| Compound | Space group | System | Method | Remark | Result |
|---|---|---|---|---|---|
| Mg3HgS4 | No. 115 | Be interstitial | an ML model of the study of a defect (r2SCAN+rVV10, against HSE06's band edges) | further charges may be stable | mid-gap defect formation energy in the most favourable chemical-potential limit 1.68 eV |
| MgCd3O4 | No. 215 | Cl interstitial | an ML model of the study of a defect (r2SCAN, against HSE06's band edges) | further charges may be stable | mid-gap defect formation energy in the most favourable chemical-potential limit 3.02 eV |
| SiC | No. 156 | Mg-on-C substitution, at the allowed chemical potentials that minimize its formation energy | ML-r2SCAN with HSE06 band edges | further charges may be stable | formation energy (E_F = E_g/2) 6.89 eV |
| wurtzite-kesterite Ag2ZnSiS4 | - | Ga-on-Si substitution, at the allowed chemical potentials that minimize its formation energy | ML-r2SCAN with HSE06 band edges | further charges may be stable | formation energy (E_F = E_g/2) 0.00 eV |
| AlPSe4 | P-42c | Se on Al's site, in the growth that favours it most | ML-r2SCAN+rVV10 with HSE06 band edges | further charges may be stable | formation energy (E_F = E_g/2) 0.89 eV |
| Si2CNF | No. 156 | N antisite on the C site, at the allowed chemical potentials that minimize its formation energy | ML-r2SCAN with HSE06 band edges | further charges may be stable | formation energy (E_F = E_g/2) 0.28 eV |
| Zn2GaPN4 | No. 82 | Ir-on-P substitution | an ML model of the study of a defect (r2SCAN, against HSE06's band edges) | further charges may be stable | mid-gap defect formation energy in the most favourable chemical-potential limit 5.97 eV |
| CoFe2S3 | No. 44 | missing Fe atom, at the allowed chemical potentials that minimize its formation energy | ML-r2SCAN+rVV10 with HSE06 band edges | further charges may be stable | formation energy (E_F = E_g/2) 0.95 eV |
| La4O4SeS2 | No. 38 | F-on-Se substitution | an ML model of the study of a defect (r2SCAN, against HSE06's band edges, with one trapped carrier's self-interaction removed) | further charges may be stable | mid-gap defect formation energy in the most favourable chemical-potential limit 0.69 eV |
| NaLi3SiO4 | No. 88 | N-on-O substitution, at the allowed chemical potentials that minimize its formation energy | ML-r2SCAN with HSE06 band edges | further charges may be stable | formation energy (E_F = E_g/2) 1.77 eV |
| P8Se9S3 | No. 2 | Li interstitial | an ML model of the study of a defect (r2SCAN+rVV10, against HSE06's band edges) | further charges may be stable | mid-gap defect formation energy in the most favourable chemical-potential limit 0.71 eV |
| Ga2O3 | No. 60 | H interstitial, at the allowed chemical potentials that minimize its formation energy | ML-r2SCAN with HSE06 band edges | further charges may be stable | formation energy (E_F = E_g/2) 0.53 eV |